Provenance: each value below was estimated by a machine-learned model emulating the named method, and none was calculated or measured. Some random noise has been added.

For the B_Si-Cu_Zr complex in zircon-type ZrSiO4, the E_bind for neutral defects (energy released on pairing) expected from surrogate HSE06 is about 1.04 eV.
We consider the Be(Si)–Ag(Si) center in 3C-SiC (F-43m, No. 216), for which the surrogate HSE06 binding energy (positive if they attract) (between neutral defects) is 0.7 eV.
With surrogate HSE06, the binding energy (positive if they attract) (between neutral defects) for a complex of H at an interstitial site and a Cu-for-Si substitution (H<sub>i</sub>–Cu<sub>Si</sub>) in zincblende SiC is 3.38 eV.
Turning to a vacancy of Sb next to La on Ga's site in zinc-blende GaSb (F-43m), the surrogate HSE06 E_bind (neutral pair from neutral constituents, > 0 is attractive) amounts to about 2.2 eV.
Based on surrogate HSE06, the binding energy (positive = bound) for neutral pair from neutral constituents for a vacant In site complexed with As replacing Ga (Va_In–As_Ga) in InGaZnO4 (P2/m, No. 10, an ordered alloy) is estimated at about 4.10 eV.
For Sb on O's site next to interstitial Li in rutile SnO2 (P42/mnm), the surrogate HSE06 binding energy for neutral pair from neutral constituents (energy cost of separating the pair) is 0.56 eV.
If you need the Eb (neutral pair from neutral constituents, isolated defects minus complex) for palladium at the strontium position complexed with boron in an interstitial position in antiferrodistortive strontium titanate, surrogate HSE06 gives 2.54 eV.
Applied to a B interstitial paired with Cl at the Sb position (B_i–Cl_Sb) in GaSb-I, surrogate HSE06 gives the association energy (neutral defects, energy cost of separating the pair) as 2.5 eV.
The surrogate HSE06 value of the binding energy of the complex for neutral defects (positive = bound) for Al on Zn's site next to Sc on Zn's site in ZnTe (F-43m) is 0.4 eV.
Q: What is the surrogate HSE06 pair binding energy (isolated defects minus complex) for neutral defects for bismuth at the magnesium position next to interstitial oxygen in B1 MgO? A: 4.8 eV.
The surrogate HSE06 number for the association energy (isolated defects minus complex) for neutral pair from neutral constituents of a Nb-for-Si substitution next to a S interstitial in 4H-CSi is 2.88 eV.
According to surrogate HSE06, the binding energy E<sub>b</sub> for neutral pair from neutral constituents (> 0 is attractive) for a substitutional P impurity at the O site complexed with vanadium at an interstitial site in HfO<sub>4</sub>Si (I4<sub>1</sub>/amd) equals about 5.2 eV.
If you need the pair binding energy for neutral defects (energy cost of separating the pair) for a complex of nitrogen at the oxygen position and the chromium interstitial in ZnO (zinc monoxide), surrogate HSE06 gives 3.3 eV.
Using surrogate HSE06, we find that the binding energy E_b (neutral defects, energy released on pairing) for Br on S's site next to C on W's site in 2H-WS2 (P63/mmc) is 1.9 eV.
